Machine-learning estimates, not calculations

surrogate HSE06 predicts that the nearest-neighbour pair of a vacancy on the Si sublattice and Bi at a site normally held by C in 4H-SiC has a binding energy at E_F = the conduction band's bottom of 4.85 eV.